These calculated values have been blurred a little, so none is exact

We ran approximate HSE06 on W on the Hf site paired with Y in place of one Hf atom in monoclinic HfO2 [P21/c] and found that its binding energy (positive if they attract) (W_Hf(-1) + Y_Hf(-1) → W_Hf–Y_Hf(-2)) is -0.45 eV.

When F on the O sublattice adjacent to a vacant In site in bixbyite In2O3 [Ia-3] is calculated with approximate HSE06, the pair binding energy at total charge -2 is 1.41 eV.